Surrogate-model predictions

When P63/mmc Ta2GaC(0001) on R-3m PdCoO2(01-15) is calculated with ML-estimated r2SCAN+rVV10, the work of separation is 4.49 J/m².

When Pd(111) bonded to Ga-ended 211 MAX-type Ti₂GaC(0001) is calculated with ML-estimated r2SCAN+rVV10 (remark: this method has passed no lab check, and failed one on pairs that react), the work of separation is 4.27 J/m².

When rhombohedral MoB₂(101̄4) covered by hexagonal NbSe₂(0001) is calculated with ML-estimated r2SCAN+rVV10, the work of separation is 1.23 J/m².

When hexagonal TlInS₂(0001) covered by tetragonal TeO₂(110) is calculated with ML-estimated r2SCAN+rVV10, the work of separation is 0.65 J/m².

We ran ML-estimated r2SCAN+rVV10 on rhombohedral Ba₂BiSbO₆(011̄2) covered by 413 MAX phase AlTi₄N₃(0001) (remark: this method failed a lab check: work of separation) and found that its work of separation is 1.86 J/m².

When Fm-3m KI(100) on P-43m Cu3NbSe4(100) is calculated with ML-estimated r2SCAN+rVV10, the work of separation is 0.49 J/m².

When Pt3Sn(111) on PbWO4(001) (scheelite structure) is calculated with ML-estimated r2SCAN+rVV10 (remark: this method failed a lab check: a work of adhesion's change between two substrates), the work of separation is 0.71 J/m².

We ran ML-estimated r2SCAN+rVV10 on rhombohedral MgAl₂Se₄(0001) covered by orthorhombic Ca₂SiO₄(100) and found that its work of separation is 0.32 J/m².